A fitted model's guesses for real and hypothetical materials (not calculations)

compound	space group	system	functional	remark	result
amorphous SiO2/HfO2 with an oxide layer of 75% Ta and 25% Ce	-	-	ML-r²SCAN	a learned potential made the glass; this method failed a lab check; the HfO2 is largely crystalline	ΔV_th -0.384 V
Ge2Po	#129	-	ML-r2SCAN+rVV10	without LO-TO splitting	ω_max(Γ) 208 cm^-1
cubic indium nitride	-	(221) face, from the bulk band edges	ML-HSE06	-	IP 5.48 eV
InTaN	#164	(01-12) face	ML-r²SCAN	-	work function 3.83 eV
AsS	Cmc21	-	ML-r2SCAN+rVV10	-	electron band mass 0.74 m0
Mg30Sc12Al11Ag3	#139	(001) face	ML-r²SCAN	-	work function 3.58 eV
orthorhombic Ag2GeS3(100)/orthorhombic Ca2GeO4(101) heterojunction	-	-	ML-r2SCAN+rVV10 with HSE06 band edges	-	valence band lineup (Ag2GeS3 measured from Ca2GeO4) 1.46 eV
manganese(II) oxide (MnO)	#15	(010) face, from the bulk band edges	ML-HSE06	-	IP 4.79 eV
(ZrO2)0.75(MgO)0.25 glass	-	-	ML-r2SCAN with HSE06's shift	a learned potential made the glass; this method failed a lab check	estimated band gap energy by the Tauc method 5.22 eV
TiSc4Ag5	#123	-	ML-r²SCAN	-	free-carrier plasma frequency 4.25 eV
MgZnAl4As4Te2	Pmm2	-	ML-r²SCAN	-	κ_L (avg., isotopically pure, 300 K, r2SCAN-BTE) 14.9 W/m-K
AlAs/In0.75Ga0.25P on AlAs(110)	-	-	ML-HSE06+SOC	this method failed a lab check	conduction band lineup (In0.75Ga0.25P measured from AlAs) -0.16 eV
Mn3PtSb2	#122	-	ML-r²SCAN	-	estimated E_g 0.00 eV
NaRa4CuO4(CO3)2	I-42m	-	ML-GW (G0W0@r2SCAN)	-	estimated E_g 3.32 eV
amorphous niobium calcium aluminum oxynitride (Ca/(Nb+Ca+Al) = 0.31, Al/(Nb+Ca+Al) = 0.21, N/(N+O) = 0.2)	-	-	ML-r2SCAN+rVV10	a learned potential made the glass	gravimetric density 4.12 g/cm3
tetragonal CdZnTe2(100) [zincblende (110)]/rhombohedral B(10-11) heterojunction	-	-	ML-r2SCAN+rVV10 with HSE06 band edges	-	valence band lineup (CdZnTe2 measured from B) -0.60 eV
Yb3Ge5 on top of CdTe(110)	-	-	ML-r²SCAN	-	specific interfacial energy 0.05 J m⁻²
Ba4RaV4Cl2O16	#123	-	ML-r2SCAN+rVV10	-	B_0 57 GPa
ruthenium (Ru)	#194	iridium dissolved at low concentration	ML-r²SCAN	-	enthalpy of solution from the pure element -0.06 eV
Ca7IrN6	#72	-	ML-r²SCAN	-	B_0 89 GPa
La dissolved in Ir at 600 K	-	-	ML-r²SCAN	-	segregation free energy at grain boundaries (ΔF_seg) -2.20 eV
Al3Zr on top of a-ZrO2	-	-	ML-r²SCAN	a learned potential made the glass; this method failed a lab check	effective work function (EWF) 3.69 eV
Mg3Ga2N4	P21	Ga migration by the interstitial mechanism, charge: 3, path: the easiest	ML-HSE06 on a learned potential's paths	-	migration barrier E_m 0.90 eV
Sr3Mg2Al2P8	P21/c	(001) surface	ML-r²SCAN	-	surface energy per unit area 0.75 J m⁻²
amorphous Si83Ta17 oxide	-	-	an ML model of a learned potential	-	specific mass 3.02 g/cm3
Ba2TiAs4Os5S10	#8	-	ML-r2SCAN+rVV10	-	G 66 GPa
Si0.79Al0.12Zr0.09O1.09N0.56 glass	-	-	ML-r²SCAN	a learned potential made the glass	static dielectric constant 6.94
NiTiTe4	#13	(100) face	ML-r2SCAN+rVV10	-	work function 4.95 eV
In3(PO4)2	#220	-	ML-r²SCAN	-	E_form -2.07 eV atom⁻¹
In0.3125Al0.0625Ga0.625As0.6875Sb0.3125/In0.875Ga0.125As0.6875P0.3125 on InP(001)	-	-	ML-HSE06+SOC	this method failed a lab check	conduction band lineup (In0.875Ga0.125As0.6875P0.3125 measured from In0.3125Al0.0625Ga0.625As0.6875Sb0.3125) -0.26 eV
AgSc3InFe4TiO15	#4	-	ML-r²SCAN	-	r2SCAN high-frequency relative permittivity 7.01
CoGaAl2O6	Cm	-	ML-HSE06	-	estimated E_g 4.07 eV